formula	symmetry	case	functional	remark	result
VSr/Al₂O₃ stack	-	-	ML-DFT-r2SCAN	a learned potential made the glass; this method failed a lab check	effective work function 3.27 eV
double-layer Ta₂PdTe₆	-	-	ML-r2SCAN+rVV10	this method failed a lab check	work of separation 0.352 J/m²
Fddd TiSi2(111) on R-3m PdCoO2(01-12)	-	-	ML-r2SCAN+rVV10	this method failed a lab check	work of separation 2.20 J/m²
Rh3Ir3Pd2	P2/m	(001) surface	ML-RPBE	-	adsorption energy of S by RPBE -1.22 eV